Estimates for ideal, clean interfaces

{"formula": "R32 trinickel diselenide (10-11)/R-3m Ba3As2O8 (0001) stack", "xc": "ML-predicted r2SCAN+rVV10", "remark": "this method failed a lab check: work of separation", "work of separation [J/m²]": 0.3}
{"formula": "Immm V3B4 (001)/F-43m yttrium platinum antimonide (100) stack", "xc": "ML-predicted r2SCAN+rVV10", "remark": "this method failed a lab check: work of separation", "work of separation [J/m²]": 2.8}
{"formula": "Fm-3m triiron silicide (110)/Fm-3m cobalt(II) oxide (100) stack", "xc": "ML-predicted r2SCAN+rVV10", "remark": "this method failed a lab check: work of separation", "work of separation [J/m²]": 1.1}
{"formula": "P63/m Nb3Se4 (10-10)/Pm-3m cesium bromide (110) stack", "xc": "ML-predicted r2SCAN+rVV10", "remark": "this method failed a lab check: work of separation", "work of separation [J/m²]": 0.7}
{"formula": "R-3m diyttrium carbide (0001)/I41/a barium molybdate (101) stack", "xc": "ML-predicted r2SCAN+rVV10", "remark": "this method failed a lab check: work of separation", "work of separation [J/m²]": 1.7}
{"formula": "Fm-3m yttrium nitride (100)/P-3m1 SrZn2P2 (0001) stack", "xc": "ML-predicted r2SCAN+rVV10", "work of separation [J/m²]": 1.4}
{"formula": "R-3m KErS2(0001) on R-3m CdCl2(0001)", "xc": "ML-predicted r2SCAN+rVV10", "work of separation [J/m²]": 0.3}
{"formula": "P6/mmm CoSn (0001)/Fm-3m iridium (111) stack", "xc": "ML-predicted r2SCAN+rVV10", "work of separation [J/m²]": 5.3}
{"formula": "P63/mmc technetium (0001)/Fm-3m potassium hexafluorosilicate (111) stack", "xc": "ML-predicted r2SCAN+rVV10", "remark": "this method failed a lab check: work of separation", "work of separation [J/m²]": 0.4}
{"formula": "I4/mcm Hf2Si(001) on P-3m1 SrMg2Sb2(10-11)", "xc": "ML-predicted r2SCAN+rVV10", "remark": "this method failed a lab check: work of separation", "work of separation [J/m²]": 1.6}
{"formula": "iridium (111)/FeB-type titanium monosilicide (210) interface", "xc": "ML-predicted r2SCAN+rVV10", "remark": "this method has passed no lab check, and failed one on pairs that react", "work of separation [J/m²]": 4.6}
{"formula": "P21/c molybdenum dioxide (100)/Ccce AuSn4 (001) stack", "xc": "ML-predicted r2SCAN+rVV10", "work of separation [J/m²]": 0.7}
{"formula": "I4/mmm indium (101)/Fm-3m potassium hexafluorosilicate (111) stack", "xc": "ML-predicted r2SCAN+rVV10", "remark": "this method failed a lab check: work of separation", "work of separation [J/m²]": 0.2}
{"formula": "I41/amd tungsten monoboride (112)/Pm-3m rubidium calcium fluoride (100) stack", "xc": "ML-predicted r2SCAN+rVV10", "remark": "this method failed a lab check: work of separation", "work of separation [J/m²]": 1}
{"formula": "P-3m1 SrMg2Sb2 (10-11)/Fm-3m lead telluride (100) stack", "xc": "ML-predicted r2SCAN+rVV10", "work of separation [J/m²]": 0.7}
{"formula": "calcium (001)/zirconia (−111) (baddeleyite type) interface", "xc": "ML-predicted r2SCAN+rVV10", "remark": "this method failed a lab check: a work of adhesion's change between two substrates", "work of separation [J/m²]": 1.3}
{"formula": "Pm-3m trinickel silicide (111)/P6/mmm YCu5 (0001) stack", "xc": "ML-predicted r2SCAN+rVV10", "work of separation [J/m²]": 3.8}
{"formula": "molybdenum (110)/CrB-type vanadium monoboride (111) interface", "xc": "ML-predicted r2SCAN+rVV10", "remark": "this method has passed no lab check, and failed one on pairs that react", "work of separation [J/m²]": 5.2}
{"formula": "Cmcm Fe3Al2Si4 (010)/I4/mmm lanthanum oxytelluride (103) stack", "xc": "ML-predicted r2SCAN+rVV10", "remark": "this method failed a lab check: work of separation", "work of separation [J/m²]": 1.5}
{"formula": "Fm-3m Al(110) on I41/amd Mg2NF(001)", "xc": "ML-predicted r2SCAN+rVV10", "remark": "this method failed a lab check: work of separation", "work of separation [J/m²]": 1.3}